Crystal  Space group  System  Theory  Remark  Result
Hf4Ni4Ga2SbAs  I-42m  -  ML-GW (G₀W₀@r2SCAN)  -  estimated Eg 0.73 eV
cubic LiScPb intermetallic  F-43m, No. 216  lithium vacancy, defect formation energy minimized over growth conditions  ML-r2SCAN with HSE06 band edges  further charges may be stable  formation energy ΔEf with the Fermi level at the center of the bandgap 0.16 eV
hexagonal La3BaGaS7 (lanthanum barium gallium sulfide)  P63, No. 173  -  ML-r2SCAN and HSE06  -  static dielectric constant 16.4
rhombohedral MgAlGaO4 (magnesium aluminum gallium oxide)  R3m, No. 160  -  ML-DFT-r2SCAN  -  estimated Eg 3.99 eV
tetragonal BaSmAlO4 (barium samarium aluminum oxide)  P-4, No. 81  -  ML-DFT-r2SCAN  -  modulus of rigidity (G) 57 GPa
tetragonal NbBO4(110) with a cubic TbMg(100) overlayer  -  -  ML-r2SCAN+rVV10  this method failed a lab check  interface separation energy 2.80 J/m^2
amorphous MgSiO3 on GaN  -  -  ML-r2SCAN with hybrid band edges  a learned potential made the glass; this method failed a lab check  conduction band offset (MgSiO3 minus GaN) 3.03 eV
film of trigonal Cs2PtC2(10-10) on cubic SrTiO3(110), fit 2  -  -  ML-r2SCAN+rVV10 with HSE06 band edges  -  valence band discontinuity ΔEv (positive if higher in Cs2PtC2) 3.35 eV
monoclinic Ge1 Na2 S4 Zn1  Pc, No. 7  -  ML-DFT-r2SCAN  -  estimated Eg 3.06 eV
amorphous Si11As8Se67Sb14  -  -  an ML model of a learned potential  -  dens. 4.23 g/cm^3
chalcopyrite CdSiSb2  -  cadmium diffusing interstitially, ion charge: 2, path: the easiest  ML-HSE06 on a learned potential's paths  -  diffusion energy barrier 0.29 eV
monoclinic NiP2 (nickel phosphide)  C2/c, No. 15  (010)-oriented surface  ML-RPBE  -  N adsorption energy (RPBE) 1.12 eV
orthorhombic Zr4InAlN2 (zirconium indium aluminum nitride)  Pmma, No. 51  -  ML-DFT-r2SCAN  -  bulk modulus K 145 GPa
TaB2 on In2AsP(110)  -  -  ML-DFT-r2SCAN  -  interfacial energy γ 1.24 J/m^2
tetragonal VNi12Sn3 intermetallic  P4/mmm, No. 123  (112)-oriented surface  ML-DFT-r2SCAN  -  r²SCAN adsorption energy of OH -1.33 eV
monoclinic Pd2AuSn4 intermetallic  C2/m, No. 12  (40-1)-oriented surface  ML-RPBE  -  H adsorption energy (RPBE) 0.28 eV